Estimates only: a machine-learned model predicted what each named method would give, and no value below is a calculation or measurement. Some random noise has been added.

For a single Cr interstitial at the interface of SiGe(110) with an overlayer of Hf5Si3 (remark: an idealized interface), we find the estimated r²SCAN energy of segregation (dopant at the optimal interface site minus dopant in the semiconductor) to be -1.4 eV.
Estimated HSE06 puts the E_bind for neutral pair from neutral constituents (positive if bound) for an interstitial Ni atom neighboring the O vacancy in cubic yttria at 2.19 eV.
If estimated HSE06 is used for the La_Si-Zn_Si associate in 4H-SiC (P63mc), the resulting Eb (neutral pair from neutral constituents, > 0 is attractive) is 0.2 eV.
The attachment energy (one extra neutral interstitial joining a neutral cluster, positive if bound) that estimated HSE06 assigns to an extra S atom between lattice sites trapped by a cluster of one S substituted next to a vacancy in diamond cubic Si (Fd-3m) is 5.2 eV.
In the case of the K/Si(001) heterointerface hosting F at an interstitial site (remark: an idealized interface), the solute segregation energy (energy with the dopant at its preferred interface site less that with it in the semiconductor) from estimated r²SCAN is -3.8 eV.
Note that the estimated HSE06 interstitial trapping energy for one Ni atom in an interstitial position added to a complex of one vacancy and one In on adjoining lattice sites in diamond cubic silicon (remark: all defects neutral) is 2.6 eV.
The short answer is that the estimated HSE06 E_bind (neutral defects, positive = bound) for interstitial Hf next to interstitial Ta in anatase TiO2 (I41/amd) is -0.9 eV.
We report the estimated r²SCAN solute segregation energy (energy with the dopant at its preferred interface site less that with it in the semiconductor) for an extra Cl atom between lattice sites at the interface of Si(001) with an overlayer of WSi2 (MoSi2 type) (remark: an idealized interface) as -4.2 eV.
The short answer is that the estimated HSE06 total binding energy for the vacancy-dopant cluster P2V in silicon-I (remark: all defects neutral) is 3.4 eV.
Result for the (Bi(Si) + Zn(Si)) complex in zinc-blende GeSi (an ordered alloy), estimated HSE06 level, pairing energy (positive means attraction) for neutral pair from neutral constituents: 1.4 eV.
For the binding energy (positive if they attract) (between neutral defects) for vanadium incorporated on the germanium sublattice neighboring copper incorporated on the silicon sublattice in zinc-blende Si0.5Ge0.5 (an ordered alloy), the estimated HSE06 value is about 1.4 eV.
Within estimated HSE06, the complex binding energy (neutral defects, energy released on pairing) for a carbon–molybdenum defect pair (C_i–Mo_i) in orthorhombic hafnium oxide (HfO2) (#29) comes to about 2.95 eV.
Estimated cluster binding energy (isolated neutral vacancy and dopants minus the neutral cluster) for a dopant-vacancy complex of composition Be2SnV in silicon-I (estimated HSE06): 4.2 eV.
Using estimated r²SCAN, we find that the relaxed interfacial work of separation for 4H-structured SiC(10-10) coated with CuAu(101), with N at 4.0 atoms per nm² at the boundary (remark: not checked against measurements) is 1.28 J/m².
